A fitted model's guesses for known or invented materials

## MgZnS2 (P-4m2, tetragonal), cobalt substituting for magnesium
ML-DFT-HSE06 results
remark: further charges may be stable
transition level above valence band (0/-1): 3.30 eV

## La3ScAl28N32 (C2/c, monoclinic), aluminum vacancy
ML-DFT-HSE06 results
remark: further charges may be stable
transition level above valence band (0/-1): 1.27 eV

## K2NaAl3Sn15 (P1, triclinic), aluminum vacancy
ML-r²SCAN+rVV10 with HSE06 band edges results
remark: further charges may be stable
transition level above valence band (0/-1): 0.14 eV

## Ba3MgSb2O9 (P6_3/mmc, hexagonal), carbon substituting for antimony
ML-r²SCAN with HSE06 band edges results
remark: further charges may be stable
transition level above valence band (0/-1): 1.84 eV

## BaAg2GeSe4 (I222, orthorhombic), aluminum substituting for germanium
ML-DFT-HSE06 results
remark: further charges may be stable
transition level above valence band (0/-1): 0.03 eV

## KNbTeO6 (P-31c, trigonal), fluorine substituting for oxygen
ML-r²SCAN with HSE06 band edges results
remark: further charges may be stable
transition level above valence band (0/-1): 3.09 eV

## Ga2CrS4 (P-1, triclinic), sulfur vacancy
ML-r²SCAN with HSE06 band edges results
remark: further charges may be stable
transition level above valence band (0/-1): 0.96 eV

## orthorhombic Ca2Sn, lithium substituting for calcium
ML-DFT-HSE06 results
remark: further charges may be stable
transition level above valence band (0/-1): 0.00 eV

## CdGe2TeAs4 (P4/m, tetragonal), arsenic-on-cadmium antisite defect
ML-r²SCAN with HSE06 band edges results
remark: further charges may be stable
transition level above valence band (0/-1): 0.84 eV

## Ag3PS4 (Pmn2_1, orthorhombic), lithium substituting for sulfur
ML-r²SCAN with HSE06 band edges results
remark: further charges may be stable
transition level above valence band (0/-1): 1.42 eV

## MgNi4O5 (P3m1, trigonal), nickel vacancy
ML-DFT-HSE06 results
remark: further charges may be stable
transition level above valence band (0/-1): 0.55 eV

## ZnAs2 (I4_122, tetragonal), oxygen substituting for arsenic
ML-DD-RSH-CAM results
remark: further charges may be stable
transition level above valence band (0/-1): 0.84 eV